Calculated results with some random noise added

compound & system & method & remark & result \\
\hline
baddeleyite-type HfO2 & C_O-Ti_Hf complex & approximate HSE06 & some electrons of C_O–Ti_Hf(-3) may be the host's own & (-2/-3) level measured from the valence band maximum 4.99 eV \\
β-Si3N4 & C on Si's site next to interstitial O & approximate HSE06 & C_Si–O_i(+2) can rearrange into a lower defect; C_Si–O_i(0) can rearrange into a lower defect; C_Si–O_i can rearrange into a lower defect; the host may rearrange around C_Si–O_i(+2) & transition level above valence band (+2/0) -0.22 eV \\
α-quartz SiO2 & complex of P at a Si site and a Si vacancy & approximate HSE06 & P_Si–v_Si(-1) has rearranged away from the named sites; the host may rearrange around P_Si–v_Si(-1) & binding energy when E_F lies at mid-gap 3.04 eV \\
diamond cubic Si & Au on Si's site next to interstitial F & approximate HSE06 & - & binding energy (positive if they attract) (Au_Si(+1) + F_i(+1) → Au_Si–F_i(+2)) 0.28 eV \\